Surrogate-model predictions

We ran ML-predicted r2SCAN on Cu migration by the interstitial mechanism in Sc2O3 (Ia-3) (bixbyite, charge +2) and found that its hopping barrier for long-range diffusion is 1.3 eV.
We ran ML-r2SCAN on migration of interstitial arsenic in ZnSe (F-43m) (zinc-blende, charge -1) and found that its migration energy is 0.7 eV.
We ran estimated r2SCAN on Cu-site B with an adjacent Cu vacancy in fcc Cu and found that its migration energy is 0.91 eV.
When S migration by the vacancy mechanism in ZrO2 (P42/nmc) (tetragonal, on O's site, paired with a vacancy of O, charge 0) is calculated with surrogate r2SCAN, the migration barrier is 2.76 eV.
When the interstitial Mn atom, q = 0 in GaP (zinc-blende) is calculated with ML-predicted r2SCAN, the migration enthalpy is 0.52 eV.
When interstitial B diffusion in LaAlO3 (R-3c) (rhombohedral, charge -1) is calculated with surrogate HSE06, the activation energy for migration is 1.92 eV.
We ran surrogate r2SCAN on Lu hopping via vacancies in SiC (P63mc) (4H, on C's site, paired with a vacancy of C, charge +1) and found that its diffusion barrier is 6.01 eV.
When the interstitial Zn atom in charge state +2 in zircon, ZrSiO4 is calculated with ML-predicted r2SCAN, the energy barrier for diffusion (excluding formation) is 0.08 eV.
We ran ML-HSE06 on interstitial W diffusion in SnO (P4/nmm) (tetragonal, charge +2) and found that its hopping barrier for long-range diffusion is 1.19 eV.
When interstitial Ar, q = 0 in bixbyite Y2O3 is calculated with surrogate HSE06, the energy barrier for diffusion (excluding formation) is 1.68 eV.
When Zr migration by the interstitial mechanism in WS2 (P63/mmc) (bulk 2H, charge +4) is calculated with estimated r2SCAN, the migration energy is 1.59 eV.
We ran ML-r2SCAN on As_i carrying total charge +1 in GeO2 (α-quartz) and found that its migration enthalpy is 0.96 eV.
We ran estimated r2SCAN on interstitial Br diffusion in GaSb (F-43m) (zinc-blende, charge +1) and found that its migration enthalpy is 1.06 eV.
When the P_O-V_O pair, q = +1 in TiO2 (I41/amd) (anatase) is calculated with estimated r2SCAN, the long-range migration barrier is 2.07 eV.
We ran estimated HSE06 on Re_Be bound to a nearest-neighbour Be vacancy [-2] in BeO (P63mc) (wurtzite) and found that its migration enthalpy is 2.49 eV.
We ran ML-predicted HSE06 on As migration by the interstitial mechanism in MgO (Fm-3m) (rock-salt, charge +5) and found that its migration barrier is 3.16 eV.
When S_i(+2) in InP (F-43m) (zinc-blende) is calculated with ML-estimated r2SCAN, the long-range migration barrier is 1.28 eV.
When Be migration by the vacancy mechanism in NiSi2 (Fm-3m) (fluorite-type, on Si's site, paired with a vacancy of Si) is calculated with ML-predicted r2SCAN, the long-range migration barrier is 1.54 eV.
We ran ML-predicted HSE06 on Cr_i carrying total charge +2 in AlN (wurtzite) and found that its hopping barrier for long-range diffusion is 2.38 eV.
We ran ML-r2SCAN on Fe migration by the interstitial mechanism in Si2N2O (Cmc21) (orthorhombic, charge +3) and found that its migration enthalpy is 0.65 eV.
When interstitial copper diffusion in ZnS (F-43m) (zinc-blende, charge +2) is calculated with ML-predicted HSE06, the migration barrier is 0.59 eV.
We ran ML-r2SCAN on the interstitial Si atom carrying total charge 0 in LiTaO3 (rhombohedral) and found that its long-range migration barrier is 0.99 eV.
We ran estimated r2SCAN on the C_O–V_O complex [+2] in HfO2 (monoclinic) and found that its diffusion barrier is 2.36 eV.
When C on the As site paired with a As vacancy, q = 0 in zinc-blende AlAs is calculated with estimated HSE06, the energy barrier for diffusion (excluding formation) is 2.64 eV.